Neural-network predictions for real and hypothetical materials.

P213 CoSi(100) on Pbcn Rh2O3(100) by ML-r2SCAN+rVV10 (remark: this method failed a lab check) -> work of separation 3.08 J/m²
orthorhombic C$_5$H$_5$AgClN$_3$O$_3$ in P2$_1$2$_1$2, orthorhombic, Ga at the O position by ML-r2SCAN+rVV10 with HSE06 band edges (remark: further charges may be stable) -> transition level above valence band (0/-1) 2.13 eV
monoclinic Ge1 O15 Pb5 Zr4 in Cm, monoclinic, vacant Ge site by ML-hybrid DFT (HSE06) (remark: further charges may be stable) -> transition level above valence band (+1/0) 0.73 eV
crystalline Hf$_3$MoC$_4$/a-HfO$_2$ by ML-DFT (r2SCAN) (remark: a learned potential made the glass; this method failed a lab check) -> effective work function 4.12 eV
orthorhombic Ca3 Co1 Si1(001) slab in Cmcm, orthorhombic by ML-DFT (r2SCAN) -> adsorption energy of H by r2SCAN -0.88 eV
In$_{0.0625}$Al$_{0.9375}$P/GaAs$_{0.9375}$P$_{0.0625}$ interface, strained to GaAs (001) by ML-HSE06+SOC (remark: this method failed a lab check) -> hole barrier from the first layer into the second -0.87 eV
orthorhombic Cu$_3$AsS$_4$(010)/rhombohedral Al$_6$Ge$_5$(10$\bar{1}$1) junction by ML-r2SCAN+rVV10 with HSE06 band edges -> valence offset (film less substrate) -0.21 eV
monoclinic Ba4 In3(101) slab in C2/m, monoclinic by an ML model of the study of adsorption in HSE06+D4 (starting from r2SCAN's structures) -> adsorption energy of CH3 by HSE06+D4 0.20 eV
interface between V and N-terminated diamond(110) by ML-DFT (r2SCAN) -> interface energy 3.16 J/m²
rhombohedral Sb$_2$Te$_3$(0001)/hexagonal WS$_2$(0001) junction by ML-r2SCAN+rVV10 with HSE06 band edges -> valence offset (film less substrate) 0.62 eV
hexagonal C1 Fe1 in P$\bar{6}$m2, hexagonal by ML-r2SCAN+rVV10 -> bulk modulus 276 GPa
monoclinic O7 Pb2 Ra1 Si2 in Cc, monoclinic by ML-DD-r2SCANH with spin-orbit coupling -> estimated band gap 5.38 eV
monoclinic Ag3 Ca4 Rh2 in C2/m, monoclinic by ML-DFT (r2SCAN) -> estimated band gap 0.00 eV
tetragonal Au5 Nb2 Rh10 Ta3(110) slab in P4/mmm, tetragonal by an ML model of the study of adsorption in HSE06+D4 (starting from r2SCAN's structures) -> adsorption energy of CH3 by HSE06+D4 -0.08 eV
hexagonal O19 Ta6 Th2 in P6$_3$/mcm, hexagonal, Ru at the O position by ML-hybrid DFT (HSE06) (remark: further charges may be stable) -> transition level above valence band (+1/0) 3.13 eV
orthorhombic Nb6 O1 in Fddd, orthorhombic by ML-DFT (PBEsol) -> formation energy -0.58 eV per atom
rhombohedral Al2 Hf1 V1 in R$\bar{3}$m, rhombohedral by ML-DFT (r2SCAN) -> bulk modulus 117 GPa
trigonal Ni1 Rh1 Ta1 in P$\bar{3}$1m, trigonal by ML-DFT (r2SCAN) -> formation energy -0.39 eV per atom
triclinic Br3 Cs12 F1 H4 I4 in P1, triclinic by ML-r2SCAN+rVV10 -> hole mass 14.9 m_e
monoclinic Cr1 Ni1 S4 Ti1 in Cm, monoclinic by ML-r2SCANh -> estimated band gap 0.71 eV
amorphous SiO$_2$/HfO$_2$ with a mixed-oxide dipole layer (75% Po, 25% P) by ML-DFT (r2SCAN) (remark: a learned potential made the glass; this method failed a lab check; the HfO2 is largely crystalline) -> threshold shift -0.980 V
amorphous Hf$_{0.63}$B$_{0.25}$Si$_{0.12}$O$_{0.957}$N$_{0.612}$ by ML-r2SCAN+rVV10 (remark: a learned potential made the glass) -> density 7.60 g/cm³
triclinic Au2 K2 S4 Sn1 in P$\bar{1}$, triclinic, Sb at the Sn position by ML-hybrid DFT (HSE06) (remark: further charges may be stable) -> transition level above valence band (+1/0) 1.54 eV
orthorhombic As2 Rb2 Ti1 in Ibam, orthorhombic by ML-r2SCAN+rVV10 -> static dielectric constant 14.0
amorphous Sr48Si39Y13 oxide by ML-DFT (r2SCAN) (remark: a learned potential made the glass) -> formation energy -3.26 eV/atom
orthorhombic Hf1 Mn1 Sb1(101) slab in Pnma, orthorhombic by ML-DFT (r2SCAN) -> work function 3.91 eV
cubic Fe(100) deposited on orthorhombic Sr$_3$GeO(010) by ML-r2SCAN+rVV10 (remark: this method failed a lab check) -> work of separation 1.24 J/m²
H6Hf2O in P212121 by ML-r2SCAN+rVV10 -> mean electron effective mass 1.32 electron masses
orthorhombic Pt12 Rh3 V1 in Pna2$_1$, orthorhombic by ML-DFT (r2SCAN) -> formation energy -0.14 eV per atom
tetragonal Ga1 Rh2 Ta1 in P4/mmm, tetragonal by ML-DFT (r2SCAN) -> formation energy -0.67 eV per atom
solid solution of zirconium in silver at a temperature of 500 K by ML-DFT (r2SCAN) -> free energy of segregation to grain boundaries -0.16 eV
amorphous Si$_{0.94}$Zr$_{0.06}$O$_{0.478}$N$_{1.015}$ by ML-DFT (r2SCAN) (remark: a learned potential made the glass) -> static dielectric constant 8.0